Crystal	Symmetry	Theory	Reflectance R(λ_dip) [%]
Tm5MoRu6	#156	ML-DFT (r2SCAN)	48.2
Ca3Pt4Zn2Al2	#35	ML-DFT (r2SCAN)	44.5
SrAs2	P21/m	ML-r2SCAN+rVV10	34.9
Nb5Hg4Ga	#123	ML-DFT (r2SCAN)	48.7